* SrRhAgAs (P4/nmm): ML-r²SCAN Drude plasma energy ħΩ_p 4.02 eV
* junction between In0.0625Al0.8125Ga0.125N and In0.3125Al0.6875N on GaN(0001): ML-HSE06+SOC (remark: this method failed a lab check) barrier height for electrons going from In0.0625Al0.8125Ga0.125N to In0.3125Al0.6875N -1.02 eV
* Na12(CN2)5 (C2/m): ML-r²SCAN incompressibility 42.9 GPa
* Ba-Pd-Al compound BaPdAl (Pnma): ML-r²SCAN formation energy from the elements -0.56 eV atom⁻¹
* zinc cadmium oxide ZnCdO2 (R-3m), (01-12) surface, from the bulk band edges: ML-r²SCAN valence band maximum below the vacuum level 5.81 eV
* lead telluride PbTe3 (P21/m), (101) surface: ML-r²SCAN+rVV10 γ_surf 0.28 J/m2
* SrSiO2(OH)2 (P212121): ML-r²SCAN ε∞ 2.65
* potassium niobium palladium telluride KNbPdTe3 (P21/m), (121) surface: ML-r²SCAN+rVV10 γ_surf 0.37 J/m2